Learned estimates of DFT results for real and hypothetical materials (not simulated directly)

BAs(111)B on a hexagonal Si₃N₄(0001) substrate, lattice match 2 by ML-r2SCAN+rVV10 -> dipole-induced potential shift at the interface 0.34 eV
Nb₂Se₃(101̄) on a ZnSe(110) substrate by ML-r2SCAN+rVV10 -> dipole-induced potential shift at the interface -0.03 eV
Cu₃NbSe₄(110) on a SrO(100) substrate by ML-r2SCAN+rVV10 -> dipole-induced potential shift at the interface 1.38 eV
cubic PbTiO₃(100) on an YSF(101̄0) substrate, lattice match 2 by ML-r2SCAN+rVV10 -> dipole-induced potential shift at the interface -0.89 eV
Pm-3m Ba3SnO(110) on Ia-3 Y2O3(110) by ML-r2SCAN+rVV10 -> dipole-induced potential shift at the interface 0.01 eV
SrGa₄(112) on a CuBSe₂(110) substrate by ML-r2SCAN+rVV10 -> dipole-induced potential shift at the interface -0.67 eV
Amm2 La4O4Se3(100) on P63mc AlN(10-10) by ML-r2SCAN+rVV10 -> dipole-induced potential shift at the interface -1.04 eV
WSi₂(101) on a Lu₂SiO₅(111̄) substrate by ML-r2SCAN+rVV10 -> dipole-induced potential shift at the interface 1.92 eV
CdCl₂(0001) on a monoclinic BiVO₄(110) substrate by ML-r2SCAN+rVV10 -> dipole-induced potential shift at the interface -0.14 eV
ZrSi(010) on a rhombohedral CuAlO₂(011̄2) substrate by ML-r2SCAN+rVV10 -> dipole-induced potential shift at the interface 0.48 eV
InGaO₃(0001) on a BaCu₂S₂(001) substrate by ML-r2SCAN+rVV10 -> dipole-induced potential shift at the interface -0.08 eV
GaSb(110) on a CuGaSe₂(110) substrate by ML-r2SCAN+rVV10 -> dipole-induced potential shift at the interface -0.33 eV
NaF(100) on a LiNbO₂(0001) substrate by ML-r2SCAN+rVV10 -> dipole-induced potential shift at the interface 0.29 eV
PbS(110) on a TiS₂(0001) substrate by ML-r2SCAN+rVV10 -> dipole-induced potential shift at the interface -1.24 eV
R-3m Pt3Te4(0001) on P42/mnm TiO2(101), fit 2 by ML-r2SCAN+rVV10 -> dipole-induced potential shift at the interface -0.19 eV
RbLaO₂(0001) on a CsAgO(110) substrate by ML-r2SCAN+rVV10 -> dipole-induced potential shift at the interface -0.95 eV
NaH(100) on a Ca₃AsN(110) substrate by ML-r2SCAN+rVV10 -> dipole-induced potential shift at the interface -0.31 eV
Fm-3m ZrN(100) on P3121 Se(10-10) by ML-r2SCAN+rVV10 -> dipole-induced potential shift at the interface -2.81 eV
Pnma SrCO3(001) on F-43m BAs(111)B by ML-r2SCAN+rVV10 -> dipole-induced potential shift at the interface -3.47 eV
Pnma Sr2Sn(100) on P3221 SiO2(01-11) by ML-r2SCAN+rVV10 -> dipole-induced potential shift at the interface -2.73 eV
SrTe(100) on a BaTe₂(112) substrate by ML-r2SCAN+rVV10 -> dipole-induced potential shift at the interface -0.15 eV
La₂TiO₅(001) on a Nb₂O₅(100) substrate by ML-r2SCAN+rVV10 -> dipole-induced potential shift at the interface -2.28 eV
CdSnAs₂(110) on a GaP(110) substrate by ML-r2SCAN+rVV10 -> dipole-induced potential shift at the interface -0.28 eV
PbSe(110) on a SrS(100) substrate by ML-r2SCAN+rVV10 -> dipole-induced potential shift at the interface 0.87 eV
ScGe(010) on a BeO(101̄0) substrate by ML-r2SCAN+rVV10 -> dipole-induced potential shift at the interface 0.14 eV
Pm-3n Nb3Pt(100) on P213 ZrOS(100) by ML-r2SCAN+rVV10 -> dipole-induced potential shift at the interface 0.57 eV
Fm-3m Tl2PtCl6(111) on P63mc CdSe(10-10) by ML-r2SCAN+rVV10 -> dipole-induced potential shift at the interface -0.16 eV
P63/mcm Nb5N6(0001) on P-3m1 CaMg2N2(0001) by ML-r2SCAN+rVV10 -> dipole-induced potential shift at the interface 1.66 eV
NiGe(001) on a Ca₂SiO₄(100) substrate by ML-r2SCAN+rVV10 -> dipole-induced potential shift at the interface 2.70 eV
TiB₂(0001) on a BaTiF₆(112̄0) substrate by ML-r2SCAN+rVV10 -> dipole-induced potential shift at the interface -0.07 eV
hexagonal CdSe(101̄0) on a BiPO₄(101̄0) substrate by ML-r2SCAN+rVV10 -> dipole-induced potential shift at the interface -0.35 eV
AlN(0001)A on a SrCl₂(110) substrate by ML-r2SCAN+rVV10 -> dipole-induced potential shift at the interface 1.01 eV